Surrogate-model predictions

With ML-predicted r²SCAN, we obtain for vanadium migration by the interstitial mechanism in ZrO2 (P42/nmc) (tetragonal, charge +2) a migration barrier of 2.35 eV.
With surrogate r²SCAN, we obtain for the W–vacancy pair moving on the Si sublattice in 3C-SiC (singly positive) a migration barrier of 5.28 eV.
With surrogate HSE, we obtain for interstitial H next to interstitial Mn in monoclinic HfO2 (P21/c) (remark: shallow levels aren't counted) a transition level above valence band (+3/+2) of 2.42 eV.
Calculations on P substituting for O complexed with Sn substituting for Al in α-Al₂O₃ with surrogate HSE (remark: shallow levels aren't counted) yield a transition level below conduction band (+2/+1) of 5.91 eV.
With ML-estimated HSE, we obtain for B substituting for Al complexed with the Cl interstitial in Al1 N1 a binding energy (positive if they attract) (B_Al(0) + Cl_i(-1) → B_Al–Cl_i(-1)) of 1.1 eV.
Calculations on interstitial C next to interstitial Fe in alpha-quartz SiO2 (P3221) with ML-HSE yield a binding energy (positive if they attract) (C_i(+1) + Fe_i(+1) → C_i–Fe_i(+2)) of -0.29 eV.
Calculations on a Hf-on-Zr antisite complexed with N substituting for O in ordered Hf₀.₅Zr₀.₅O₂ (Pc) (an ordered alloy) with surrogate HSE yield a binding energy (positive if they attract) (Hf_Zr(0) + N_O(-1) → Hf_Zr–N_O(-1)) of 0.06 eV.
With ML-HSE, we obtain for Cl substituting for As complexed with the Li interstitial in As1 Ga1 a binding energy (positive if they attract) (Cl_As(0) + Li_i(+1) + 2 e⁻ → Cl_As–Li_i(-1)) of 0.35 eV.